Am1 Ca2 Fe3 O8 (C2/c) | ML-r2SCAN+U | hole effective mass mh*: 6.1 m_0
stack with a mixed oxide of lithium (75%) and strontium (25%) between amorphous SiO2 and amorphous HfO2 | ML-r²SCAN (remark: a learned potential made the glass; this method failed a lab check; the HfO2 is largely crystalline) | change in threshold voltage: -0.965 V
amorphous 81.8Al2O3-18.2ZrO2 (mol%) | ML-r2SCAN+rVV10 (remark: a learned potential made the glass) | elastic modulus: 159 GPa
interface of Si0.0625Ge0.84375Sn0.09375 with SiGe (Ge content 62.5%), strained to GaAs (110) | ML-HSE06 + spin-orbit coupling (remark: this method failed a lab check) | Ev(first layer) - Ev(second layer): 0.40 eV
Ba1 Pt5 Si1(1 0 0) slab (P4/mmm) | ML-PBEsol | E_surf: 0.90 J m-2
Ca2 Nb3 O12 W1 (P-1) | ML-r2SCAN+U | predicted energy gap: 1.41 eV
Si1 Ta1 V2(1 3 0) slab (P42/n) | ML-r²SCAN | work function Φ: 4.11 eV
stack with a mixed oxide of magnesium (50%) and scandium (50%) between amorphous SiO2 and amorphous HfO2 | ML-r²SCAN (remark: a learned potential made the glass; this method failed a lab check; the HfO2 is largely crystalline) | change in threshold voltage: -0.256 V
BiOBr monolayer in contact with Bi (0001) | ML-r2SCAN+rVV10 with HSE06 band edges (remark: this method failed a lab check) | n-SBH: -0.30 eV
BaTiN2 (R3), N on Ba's site, in the growth that favours it most | ML-r2SCAN with HSE06 band edges (remark: further charges may be stable) | formation energy with the Fermi level at midgap: 4.63 eV
Bi6 K2 Sb2 Ta3 Te10 (R3m) | ML-r²SCAN | shear modulus: 14.4 GPa
Pt3 Sr2 W1 (R-3m) | ML-r²SCAN | free-carrier plasma frequency: 4.23 eV
Ba31 N1 O31 Y1 (R3m) | ML-HSE06 | optical permittivity ε_opt: 3.72
interface between a-Sn0.7Al0.3O0.84N0.21 and 4H-SiC | ML-r2SCAN with hybrid band edges (remark: a learned potential made the glass; this method failed a lab check) | conduction-band offset ΔEc (barrier for electrons): -0.95 eV
Ba2 Cs1 O3 Tl1 (C2/m) | ML-r²SCAN | directionally averaged lattice thermal conductivity κl at 300 K for a monoisotopic composition (Peierls–Boltzmann equation, r2SCAN): 1.07 W/mK
CdTe/CdS0.375Te0.625 on CdTe(001) | ML-HSE06 + spin-orbit coupling (remark: this method failed a lab check) | Ec(second layer) - Ec(first layer): -0.33 eV